Estimates only: a machine-learned model predicted what each named method would give, and no value below is a calculation or measurement. Some random noise has been added.

Density functional theory with ML-estimated hybrid DFT (HSE06) puts the binding energy (neutral defects, energy cost of separating the pair) for the Bi-Li pair (Bi_O–Li_i) in tetragonal SrTiO3 (I4/mcm) at 1.8 eV.
In this work, the binding energy E$_{b}$ (energy cost of separating the pair) for neutral pair from neutral constituents for a pair made of a Cu substitutional on La and a Na substitutional on La in rhombohedral LaAlO$_{3}$ (R$\bar{3}$c) at the ML-estimated hybrid DFT (HSE06) level is 0.3 eV.
The value we adopt for the ML-estimated hybrid DFT (HSE06) binding energy (positive if they attract) (between neutral defects) of the (Li_i + Si_La) complex in hexagonal La2O3 (#164) is about 0.2 eV.
For the (Sb_Ti–Zn_i) defect complex in antiferrodistortive SrTiO3, the E_b (neutral defects, energy cost of separating the pair) expected from ML-estimated hybrid DFT (HSE06) is 0.0 eV.
